A fitted model's guesses for real and hypothetical materials (not first-principles results)

According to ML-r²SCAN+U, Rb2NaCuCl6 (Fm-3m, No. 225) has a formation energy of -1.6 eV per atom.
At the ML-r²SCAN level, Eu7Sc8VO16 (R-3m) shows a formation energy of -3.1 eV per atom.